# Approximate values from a learned model (not simulated directly)

When NaCd2AlTe4 in I-42m (temperature: 300) is calculated with ML-r2SCAN, the average lattice thermal conductivity κ_L at 300 K without isotope scattering (Boltzmann transport equation, r2SCAN) is 1.62 W/(m K).
We ran ML-r2SCAN on the scandium platinum germanide ScPtGe in I-42m and found that its shear modulus is 52 GPa.
We ran ML-r2SCAN on Si5Ge5Se8S8O4 in P4nc and found that its r2SCAN electronic dielectric constant is 3.92.
When a-Zr–As–Se–S (10 at.% Zr, 18 at.% As, 65 at.% Se and 7 at.% S) is calculated with ML-r2SCAN+rVV10 (remark: a learned potential made the glass), the formation energy per atom (E_form) is -0.25 eV/atom.
When a tetragonal SnO2(100)/tetragonal HfO2(001) heterostructure, lattice match 2 is calculated with ML-r2SCAN+rVV10 with HSE06 band edges, the valence-band offset (film minus the substrate) is 0.11 eV.
When In0.125Al0.875As/Al0.9375Ga0.0625As0.3125P0.6875 on GaAs(001) is calculated with ML-HSE06 + SOC (remark: this method failed a lab check), the valence-band offset (first layer minus the second layer) is 0.32 eV.
When CsAl4Fe2Co2Ag in P2/m is calculated with ML-r2SCAN, quasi-harmonic to first order, the mean linear thermal expansion coefficient at 300 K from r2SCAN is 15.7 ppm/K.
When an AlPb gate on a-HfO2 is calculated with ML-r2SCAN (remark: a learned potential made the glass), the W_sep (unrelaxed) is 1.13 J/m².